Machine-learning estimates, not calculations

HfW2(110) on top of HoNiSb(110) by ML-predicted r2SCAN+rVV10 (remark: this method failed a lab check: work of separation) => work of separation 3.3 J/m2
Nb4AlC3(0001) on top of perovskite CaSnO3(100) by ML-predicted r2SCAN+rVV10 (remark: this method failed a lab check: work of separation) => work of separation 3.4 J/m2